Estimates, from a fitted model

For each compound: ML-estimated modulus of rigidity [GPa]; ML-estimated volume per atom [Å³ per atom]; ML-estimated formation enthalpy [eV/atom]
Sr2Ca2B4O10 is 39.3 12.2 -3.13
Zr4AlSi3 is 92 17.9 -0.94
Co4IrO6 is 52 10.2 -1.20
Ba2GeO4 is 34.3 17.0 -2.83
MnH2 is 45.2 7.6 -0.12
K5SiF9 is 15.0 16.4 -3.29
Pr0.98Y0.02VGe3 is 65 18.9 -0.60
Fe0.1886Ga0.7544O is 64 11.7 -1.95
InGe2 is 19.2 22 0.05
Nd2Mn3Ge3O12 is 56 12.6 -2.52
Cu3Pd0.0184Pt0.0016N is 41.8 13.8 0.19
BeAs4Ga2O10 is 25.4 14.0 -1.79
Ca2SiGeO6 is 87 11.2 -3.04
Rb3Ta5O14 is 65 15.0 -2.95
TiC0.31N0.69 is 197 9.8 -1.59
TbFe6Ga6 is 65 14.4 -0.31